Surrogate-model predictions (not simulated directly).

At the ML-DFT (r2SCAN) level, Zr2RhSi3 (zirconium rhodium silicide) [P6/mmm] shows a Pugh ratio (K/G) of 1.9.
At the ML-DFT (r2SCAN) level, intermetallic ZrAu3Zn2 [P-3m1] shows a reflectivity (633 nm) of 59 %.
At the ML-r2SCAN shifted to the HSE06 gap level, Sr4Zr4O11 [P1] shows a 589 nm birefringence of 0.5.
According to ML-DFT (r2SCAN), intermetallic Ca2YSnAu13 [P4/mmm] has an interband ε2 at 1.25 eV of 27.
According to ML-DFT (r2SCAN), ordered K0.25Na0.75Li3SiO4 [I4/m] has an E_ZPE of 81 meV atom⁻¹.
According to ML-hybrid DFT (HSE06), Ba3CeV3Cr2O16 [R-3] has an optical anisotropy Δn of 0.11.
At the ML-DFT (r2SCAN) level, TaZn5GaCu5Tc12 [P-31m] shows an rms band velocity at the Fermi level of 3.3 ×10⁵ m/s.
At the ML-DFT (r2SCAN) level, BaZn3P [P4/nmm] shows an interband ε2 at 2 eV of 15.
According to ML-DFT (r2SCAN), CdAlAsTe [R3m] has an E_CB2 − E_CB1 of 0.9 eV.
At the ML-DFT (r2SCAN) level, Cs2La4O4S3 [I4/mmm] shows a density ρ of 4.9 g/cm3.
According to ML-DFT (r2SCAN), intermetallic Sr2Cu7Al12 [P-3] has an interband ε2 at 1.25 eV of 39.
At the ML-DFT (r2SCAN) level, ZrTaB4 (zirconium tantalum boride) [P6/mmm] shows a modulus of elasticity of 556 GPa.
According to ML-r2SCAN+U, TiOSCl6 [P-3m1] has a Debye temp. (from avg. phonon frequency) of 436 K.
At the ML-r2SCAN + SOC level, Nd3BiO6 (neodymium bismuth oxide) [Pmn2_1] (remark: 4f levels left out) shows a r2SCAN Eg w/ SOC of 2.6 eV.
According to ML-DFT (r2SCAN), Sr2Ca(BO3)2 [C2/m] has an estimated lowest direct bandgap of 4.7 eV.
According to ML-r2SCAN + SOC, SrV2O6 (strontium vanadium oxide) [P4/mmm] has a coefficient α of the SOC-induced valence-band spin splitting of 0.000 eV Å.